Please note that all values here are machine-learned estimates of the indicated method's results, not actual calculations or measurements. Some random noise has been added.

The interfacial work of separation for TiN(001) deposited over O at a dose of 9.6e14 cm^-2 on Ta2C(01-11) (anti-CdI2 structure) (remark: not checked against measurements), according to ML-estimated DFT (r2SCAN), is 1.1 J m-2.
Next is the Hf-N pair (Hf<sub>i</sub>–N<sub>S</sub>) in zinc-blende ZnS (F-43m, No. 216), where ML-estimated hybrid DFT (HSE06) puts the E<sub>bind</sub> (neutral pair from neutral constituents, positive = bound) at 3.94 eV.
What does ML-estimated DFT (r2SCAN) give for the relaxed work of adhesion of an overlayer of Cd(0001) on RhSi(001) (FeSi structure) with an amount of N equivalent to 0.27 ML at the buried interface (remark: not checked against measurements)? 0.7 J m-2.
As for a defect pair of a F-on-O substitution and a Zr-on-Ge substitution in α-quartz GeO2 (P3_121), the E_bind for neutral pair from neutral constituents (energy released on pairing) with ML-estimated hybrid DFT (HSE06) comes out at 1.5 eV.
Within the ML-estimated hybrid DFT (HSE06) approximation, the pairing energy (neutral pair from neutral constituents, energy cost of separating the pair) for Au on Hf's site next to Bi on O's site in HfZrO4 (Pc, an ordered alloy) takes the value 4.24 eV.
The ML-estimated hybrid DFT (HSE06) value of the E_bind (neutral pair from neutral constituents, isolated defects minus complex) for the complex formed by a Ge substitutional and a Ni substitutional in diamond cubic Si (Fd-3m) is 0.0 eV.
For the complex formed by substitutional Sb on the Ga site and interstitial Cr in CuAu-I ordered InGaAs2 (atomically ordered alloy), we find the ML-estimated hybrid DFT (HSE06) E_bind for neutral defects (> 0 is attractive) to be 0.6 eV.
Based on ML-estimated DFT (r2SCAN), the impurity-modified work of separation for Ni(111)/N-terminated Ta2N(-12-11) (ε-Fe2N structure) with C impurities at 3.9e14 cm⁻² between film and substrate (remark: not checked against measurements) is estimated at about 3.64 J m-2.
Using ML-estimated DFT (r2SCAN), we find that the segregation energy (minimum dopant energy over interface sites minus its energy within the semiconductor) for substitutional Bi on the Si site sitting between the amorphous Al0.6Si0.4O1.7 film and the Si(100) surface (remark: an idealized interface; a learned potential made the glass) is -0.7 eV.
